Approximate values: calculated results with some random noise added.

Our approximate r²SCAN+rVV10 with HSE06 band edges estimate of the valence band lineup (In4Se3 measured from RbErS2) for an orthorhombic In4Se3(100)/rhombohedral RbErS2(10-11) stack (remark: 4f levels left out) is 1.2 eV.
Turning to the B–vacancy complex (BMg–VMg) in rocksalt MgO (remark: at or just beyond a band edge in HSE06), the approximate hybrid DFT (HSE06) trap level E_t − E_v (3-/1-) amounts to 7.23 eV.
The approximate r²SCAN+rVV10 with HSE06 band edges data give the conduction band lineup (ZnAl2S4 measured from GeTe) for an α-ZnAl2S4(110)/cubic GeTe(110) stack as about 0.4 eV.
Density functional theory with approximate PBE0 puts the trap level E_t − E_v (0/1+) for the Hf–S complex (HfAl–SN) in wurtzite AlN (No. 186) at about 4.77 eV.
The approximate hybrid DFT (HSE06) result for the binding energy (energy released on pairing) for As_Ge^1+ + H_i^1- → (As_Ge-H_i)^0 of the As–H complex (As_Ge–H_i) in Ge-I is about 0.9 eV.
In approximate DFT (r2SCAN), the migration barrier for 3D diffusion associated with vacancy-assisted diffusion of substitutional Se on Ge sites in diamond-cubic Ge (-2 charge state) is 1.61 eV.
Estimated valence band lineup (Hg0.5625Cd0.4375S measured from MgSe0.9375Te0.0625) for Hg0.5625Cd0.4375S/MgSe0.9375Te0.0625 on InP(001) (approximate HSE06 with spin–orbit coupling): about 0.25 eV.
Density functional theory with approximate DFT (r2SCAN) puts the upper limit of the migration energy within the (1 0 0) plane for C migration by the vacancy mechanism in Al2O3 (C2/m, θ-phase, on O's site, paired with a vacancy of O, charge 0) (remark: r2SCAN's barrier changed by +0.39 eV from the smaller supercell to the larger, so it may not be converged in the cell's size) at 4.16 eV.
For the Te–vacancy complex (TeAs–VGa) in CuAu-I ordered In0.5Ga0.5As (chemically ordered alloy) (remark: v_Ga can rearrange into a lower defect), the approximate hybrid DFT (HSE06) binding energy (energy released on pairing) for Te_As^1+ + v_Ga^3- → (Te_As-v_Ga)^2- is 1.3 eV.
Evaluating the n-type SBH for a Rh(001) coating on HfO2(100) (polar orthorhombic hafnia type) with approximate r²SCAN+rVV10 with HSE06 band edges gives 2.47 eV.
Result for Na_i at the GaP/Si(001) heterointerface (2D concentration of 1.69×10¹⁴ atoms per cm²), approximate hybrid DFT (HSE06) level, energy of segregation to the interface from within GaP: -0.23 eV.
Within the approximate DFT (r2SCAN) approximation, the migration barrier for 3D diffusion for Hf migration by the vacancy mechanism in In2O3 (Ia-3, bixbyite, on In's site, paired with a vacancy of In, charge -2) takes the value 3.4 eV.
We consider the Zr–vacancy complex (ZrHf–VO) in m-HfO2, for which the approximate DFT (r2SCAN) minimum energy found with respect to the nearest pair for charge +2 and defect–defect distance 4.98 Å is about 0.16 eV.
Within the approximate r²SCAN+rVV10 approximation, the W_sep for W(110) on CdF2(111) (fluorite structure) (remark: this method failed a lab check: a work of adhesion's change between two substrates) takes the value 1.30 J m-2.
Going by approximate DFT (r2SCAN), the metastable trap level E_t − E_v (4-/3-) for the vacancy–H complex (v_La–H_i) in hexagonal La2O3 should be 2.2 eV.
The value we adopt for the approximate r²SCAN (Ansatz, unrelaxed) bulk-to-site segregation energy of Ga substituting for Si in plane 3 (site 3, 4 Si neighbors) at the a-Ni0.50Si0.50/Si interface, sample 4 is -0.05 eV.
The approximate r²SCAN with HSE06 band edges n-type SBH for Fe3Ge on Ge(001) is 0.44 eV.
